{"formula": "Nb3Ge(111) (Pm-3n) on a BaB2O4(11-20) (R3c) substrate", "xc": "ML-r2SCAN+rVV10", "remark": "this method failed a lab check", "work of interfacial separation [J/m²]": 1.36}
{"formula": "AgMgF4", "sg": "P21/c, No. 14", "xc": "ML-DFT-r2SCAN", "average electron effective mass [m_e]": 18.7}
{"formula": "amorphous (SiO2)0.795(B2O3)0.108(P2O5)0.096", "xc": "ML-DFT-r2SCAN", "remark": "a learned potential made the glass", "static relative permittivity ε_r": 3.88}
{"formula": "Pd", "sg": "Fm-3m, No. 225", "case": "single phosphorus impurity atom", "xc": "ML-DFT-r2SCAN", "E_sol relative to the pure solute element [eV]": -0.94}